{"formula": "K4BeO3", "sg": "P-1", "case": "(100) surface, from the bulk band edges", "xc": "ML-r²SCAN", "E_vac − E_CBM [eV]": -0.52}
{"formula": "Mn₃Sr₄O₁₀", "sg": "Cmce, #64", "case": "(010) surface, from the bulk band edges", "xc": "ML-HSE06", "E_vac − E_CBM [eV]": 1.26}